La₂Co₂Si (lanthanum cobalt silicide) (space group C2/c) was studied in ML-r²SCAN, where its daylight through a 10 nm film equals 18.5 %.

Within ML-r²SCAN+rVV10, TiV2BSe3 (space group R-3) is found to have a daylight through a 10 nm film of 33.0 %.

intermetallic SrYIrGa (space group R3m) was studied in ML-r²SCAN+rVV10, where its daylight through a 10 nm film equals 37.9 %.

Within ML-r²SCAN, intermetallic Zr₂TiRh (space group P4/mmm) is found to have a daylight through a 10 nm film of 24.4 %.

Within ML-r²SCAN, Sr₃TiTa₂O₉ (strontium titanium tantalum oxide) (space group P1̄) is found to have a daylight through a 10 nm film of 90 %.

Mn₆CuAs₂ (manganese copper arsenide) (space group C2/m) was studied in ML-r²SCAN, where its daylight through a 10 nm film equals 24.2 %.

Within ML-r²SCAN, Ca₂MnGa₃GeIr₇ (space group P4̄m2) is found to have a daylight through a 10 nm film of 23.5 %.

Within ML-r²SCAN, intermetallic HoRhAg (space group Pnma) is found to have a daylight through a 10 nm film of 22.9 %.

Within ML-r²SCAN, BaOs₄Sb₁₂ skutterudite is found to have a daylight through a 10 nm film of 22.0 %.

Within ML-r²SCAN, intermetallic Ca₂Ga₃ (space group Fdd2) is found to have a daylight through a 10 nm film of 23.0 %.

intermetallic SrLa₄Au₅ (space group P4/mmm) was studied in ML-r²SCAN, where its daylight through a 10 nm film equals 39.6 %.

Within ML-r²SCAN, AuRu₃B₂ (gold ruthenium boride) (space group P6/mmm) is found to have a daylight through a 10 nm film of 24.7 %.

Within ML-r²SCAN, Mn₂GeN₂ (space group Cmce) is found to have a daylight through a 10 nm film of 32.5 %.

Within ML-r²SCAN, TiMn3Al4Pd2Rh6 (space group Cm) is found to have a daylight through a 10 nm film of 22.2 %.

Within ML-r²SCAN, C₆PtZn₂ (space group Fmmm) is found to have a daylight through a 10 nm film of 59.7 %.

Hf₃SbS₈ (space group R3̄m) was studied in ML-r²SCAN+rVV10, where its daylight through a 10 nm film equals 53.5 %.

GaNiRhSb (gallium nickel rhodium antimonide) (space group F4̄3m) was studied in ML-r²SCAN, where its daylight through a 10 nm film equals 26.5 %.

intermetallic Ga₁₂Fe₁₄Pd₂₁Au₃ (space group R3m) was studied in ML-r²SCAN, where its daylight through a 10 nm film equals 28.6 %.

Sr₃MgSn₂B₄Ru₁₀ (space group Pc) was studied in ML-r²SCAN, where its daylight through a 10 nm film equals 36.2 %.

BaCd₂Sb₂ (barium cadmium antimonide) (space group P6₃/mmc) was studied in ML-r²SCAN, where its daylight through a 10 nm film equals 25.7 %.

Zr5Pd2Ir (space group I4/mcm) was studied in ML-r²SCAN, where its daylight through a 10 nm film equals 25.9 %.

Within ML-r²SCAN, Ca3NiSn3Ag2 (space group P-62m) is found to have a daylight through a 10 nm film of 26.3 %.

intermetallic LaAg₂ (space group P6₃/mmc) was studied in ML-r²SCAN, where its daylight through a 10 nm film equals 37.6 %.

Within ML-r²SCAN, Sr₃P₁₁ (strontium phosphide) (space group Immm) is found to have a daylight through a 10 nm film of 54.4 %.

Within ML-r²SCAN, intermetallic Ni₃Cu₂ (space group P3̄m1) is found to have a daylight through a 10 nm film of 25.0 %.

MnSi₄Ni₂Pd₃₅ (space group P4/mmm) was studied in ML-r²SCAN, where its daylight through a 10 nm film equals 22.3 %.

Within ML-r²SCAN, In₃Ir₄Pd₆Rh₂Au₃ (space group P4/nmm) is found to have a daylight through a 10 nm film of 20.7 %.

YFeRhGe (yttrium iron rhodium germanide) (space group I4̄m2) was studied in ML-r²SCAN, where its daylight through a 10 nm film equals 24.7 %.

Within ML-r²SCAN, intermetallic La₁₀YNi₁₁ (space group F4̄3m) is found to have a daylight through a 10 nm film of 20.5 %.

BaSrZnIn (space group F-43m) was studied in ML-r²SCAN, where its daylight through a 10 nm film equals 30.1 %.

Within ML-r²SCAN, Sm₃ScAl₂Ga₂Rh₄ (space group P6₃/mmc) is found to have a daylight through a 10 nm film of 25.3 %.

intermetallic Ca₅Pd₄In (space group P4/mmm) was studied in ML-r²SCAN, where its daylight through a 10 nm film equals 48.3 %.